Rough figures, taken from calculations and perturbed at random.

In approximate DFT-HSE06, the (0/-1) defect level above the top of the valence band associated with the C-vacancy pair (C(S)–v(W)) in 2H-WS2 (P63/mmc) is about 0.88 eV.
The (+1/0) defect level above the top of the valence band that approximate DFT-r2SCAN assigns to the Ga-vacancy pair (Ga(Si)–v(Si)) in 4H-SiC (remark: Ga_Si–v_Si(+1) can rearrange into a lower defect; Ga_Si–v_Si(0) can rearrange into a lower defect; Ga_Si–v_Si can rearrange into a lower defect; at or just beyond a band edge in HSE06) is about 0.16 eV.
Approximate DFT-HSE06 | the La-Ta pair (La(Hf)–Ta(Hf)) in o-HfO2 (Pca21) (remark: some electrons of La_Hf–Ta_Hf(-5) may be the host's own; La_Hf–Ta_Hf(-5) may not be converged; some electrons of La_Hf–Ta_Hf(-6) may be the host's own; La_Hf–Ta_Hf(-6) may not be converged) | (-5/-6) defect level above the top of the valence band | 5.25 eV
The short answer is that the approximate DFT-r2SCAN (0/-1) defect level above the top of the valence band for the In-In pair (In(Ge)–In(Ge)) in Ge is about 0.35 eV.
Question: For the Ca-Ge pair (Ca(Al)–Ge(Al)) in sapphire (Al2O3), what is the (+2/+1) defect level above the top of the valence band in approximate DFT-HSE06? Answer: 0.5 eV.
Turning to the Al-H pair (Al(C)–H(i)) in C (Fd-3m), the approximate DFT-r2SCAN (0/-1) defect level above the top of the valence band amounts to 3.4 eV.
In approximate PBE0, the (-1/-2) defect level above the top of the valence band associated with the Y-vacancy pair (Y(Hf)–v(O)) in baddeleyite-type HfO2 is about 5.8 eV.
For the vacancy-vacancy pair (v(Zn)–v(Zn)) in zincblende ZnS (F-43m) (remark: v_Zn–v_Zn can rearrange into a lower defect), the (-2/-3) defect level above the top of the valence band at the approximate DFT-r2SCAN level of theory is about 1.09 eV.
The approximate DFT-HSE06 functional places the (-1/-2) defect level above the top of the valence band for the vacancy-H pair (v(O)–H(i)) in hafnon (HfSiO4) at 6.10 eV.
Within approximate PBE0, the (+1/-1) defect level above the top of the valence band for Cl on O's site next to interstitial O in monoclinic ZrO2 (P21/c) comes to 2.70 eV.
For the F-Ti pair (F(O)–Ti(Hf)) in ordered Hf0.5Zr0.5O2 (Pc, modeled as an ordered alloy), the (+2/+1) defect level above the top of the valence band expected from approximate DFT-HSE06 is 0.7 eV.
Approximate DFT-HSE06 (-1/-3) defect level above the top of the valence band for the C-Hf pair (C(O)–Hf(Al)) in α-Al2O3 (R-3c) (remark: C_O–Hf_Al(-3) has rearranged away from the named sites; the host may rearrange around C_O–Hf_Al(-3)): about 7.6 eV.
For the N-N pair (N(O)–N(O)) in MgO, the approximate DFT-r2SCAN (-1/-2) defect level above the top of the valence band is about 2.73 eV.
We report the approximate DFT-r2SCAN (+1/0) defect level above the top of the valence band for the Ge-vacancy pair (Ge(La)–v(La)) in hexagonal La2O3 (P-3m1) (remark: the host may rearrange around Ge_La–v_La(+1); the host may rearrange around Ge_La–v_La(0); Ge_La–v_La can rearrange into a lower defect) as about 0.6 eV.
[approximate PBE0] The (+1/0) defect level above the top of the valence band for Sr on La's site in hexagonal La2O3 (P-3m1) (remark: the host may rearrange around Sr_La(+1)) is 0.5 eV.
Q: What is the approximate DFT-r2SCAN (+1/0) defect level above the top of the valence band for the Al-Ta pair (Al(Hf)–Ta(Hf)) in m-HfO2? A: about 0.07 eV.
Approximate PBE0 predicts the (+1/0) defect level above the top of the valence band for the N-H pair (N(O)–H(i)) in rutile GeO2 to be about 0.85 eV.
